Q: What does ML-r2SCAN give for Ca₆La₃AsP₂N₁₂ in Pmn2₁ (temperature: 300 K)?
A: The percent of heat-carrying phonon scattering due to four-phonon processes is 10.0.

Task: estimate the ML-r2SCAN result for Lu3RuO7 in Amm2 (at 300 K).
Answer: heat-capacity-weighted relative anharmonic linewidth (% of phonon frequency) 3.78

Task: estimate the ML-r2SCAN result for ScFeIr2B2 in Cmmm.
Answer: largest principal plasma frequency 3.87 eV

Q: What does ML-r2SCAN give for K2Ti2O5 in C2/m?
A: The energy distance from the lowest conduction band to the next is 0.35 eV.

Task: estimate the ML-r2SCAN+rVV10 result for AgBi₅Se₈ in P4̄2m (temperature: 300 K).
Answer: LTC along the c-axis 0.353 W/m-K

Task: estimate the ML-r2SCAN result for YCo2ScO6 in R3.
Answer: largest longitudinal piezoelectric voltage constant 31 mV m/N

Task: estimate the ML-r2SCAN result for Pt4Ir2Al2C in P4/mmm.
Answer: K/G 2.62

Q: What does ML-r2SCAN give for MgCaSi in Pnma?
A: The mean LO phonon frequency ωLO is 34.1 meV.

Q: What does ML-r2SCAN give for Ni2MgP2 in C2/m?
A: The imaginary part of the interband dielectric function at 0.75 eV is 20.8.

Q: What does ML-r2SCAN+rVV10 give for Cs6CePo2I18 in P-4m2?
A: The electron effective mass mn* (density of states) is 20.4 m_e.

Task: estimate the ML-r2SCAN result for Sc₃NiPd₂ in P4/mmm.
Answer: stiffness coefficient c13 93 GPa

Q: What does ML-r2SCAN+rVV10 give for the Zr-ended orthorhombic perovskite-structured CaZrO₃(010)/Ce(111) interface (remark: this method failed a lab check)?
A: The equilibrium contact angle is 74 deg.